Estimated by a model fitted to DFT

Compound & Theory & Remark & Interfacial work of separation [J/m2] \\
\hline
Im-3m Cr(100) on Fd-3m LuRh2(100) & ML-predicted r²SCAN+rVV10 & - & 4 \\
cubic PbTiO$_3$ (100) covered by IrP$_3$ (100) & ML-predicted r²SCAN+rVV10 & - & 0.9 \\
BiOI (001) covered by Au (111) & ML-predicted r²SCAN+rVV10 & this method failed a lab check: work of separation & 0.4 \\
KAuO$_2$ (011) covered by Ti$_2$N (110) & ML-predicted r²SCAN+rVV10 & this method failed a lab check: work of separation & 6.8 \\
TbZn (110) covered by Y$_2$C$_3$ (110) & ML-predicted r²SCAN+rVV10 & - & 2.2 \\
AlF$_3$ (01$\bar{1}$2) covered by NiSi$_3$P$_4$ (102) & ML-predicted r²SCAN+rVV10 & - & 0.5 \\
W$_2$C (111) covered by ScNi$_2$ (100) & ML-predicted r²SCAN+rVV10 & - & 4.5 \\
R-3m Ca2AsI(0001) on F-43m InP(111)B & ML-predicted r²SCAN+rVV10 & - & 0.3 \\
Fm-3m Au(111) on P63/mmc ZrNi3(10-11) & ML-predicted r²SCAN+rVV10 & - & 3.4 \\
Fd-3m YNi2(111) on P63/mcm Ta5N6(0001) & ML-predicted r²SCAN+rVV10 & - & 4.6 \\
CuZn (110)/CaWO$_4$ (001) & ML-predicted r²SCAN+rVV10 & this method failed a lab check: a work of adhesion's change between two substrates & 0.4 \\
BaAgP (10$\bar{1}$2) covered by β-W (110) & ML-predicted r²SCAN+rVV10 & this method failed a lab check: work of separation & 2.4 \\
tetragonal HfO$_2$ (001) covered by Y$_2$Ti$_2$O$_7$ (100) & ML-predicted r²SCAN+rVV10 & - & 2.1 \\
Y$_3$Ge$_5$ (010) covered by Nb$_3$B$_2$ (110) & ML-predicted r²SCAN+rVV10 & - & 2.8 \\
Nb$_3$Se$_4$ (11$\bar{2}$0) covered by Co$_2$AlSi$_2$ (0001) & ML-predicted r²SCAN+rVV10 & - & 0.9 \\
Cmcm YGe3(010) on Pm-3n V3Si(110) & ML-predicted r²SCAN+rVV10 & - & 4.7 \\